Rough figures, taken from calculations and perturbed at random

- GaSb, Pt(i) in charge state 0, zinc-blende: approximate r2SCAN migration barrier (in all three dimensions) 0.43 eV
- TiO2 (I41/amd), mobile interstitial Pt in the +2 charge state, anatase: approximate HSE06 long-range migration barrier (in all three dimensions) 1.71 eV
- bulk 2H-WSe2, diffusing Si interstitials in charge state 0: approximate HSE06 migration barrier (within the (0 0 1) plane) 1.86 eV
- Au (Fm-3m), Ga on Au moving with a neighbouring V_Au, fcc: approximate r2SCAN migration energy (in all three dimensions) 0.41 eV
- Cu (Fm-3m), Ag substituting Cu and migrating via a Cu vacancy, fcc: approximate r2SCAN migration barrier (in all three dimensions) 0.72 eV
- HfZrO4, -1 state of P_i, ordered ferroelectric: approximate HSE06 kinetic barrier to long-range diffusion (along [0 0 1]) 0.43 eV
- InGaZnO4 (P2/m), P_int with charge +5, ordered crystalline: approximate r2SCAN (remark: In r2SCAN a form with the displaced host atom further from the guest, or the host further rearranged, lies up to 0.3 eV below the lowest compact form) rate-limiting migration barrier (along [0 1 0]) 2.2 eV
- silicon, +1 state of Au interstitial: approximate HSE06 migration barrier (in all three dimensions) 0.73 eV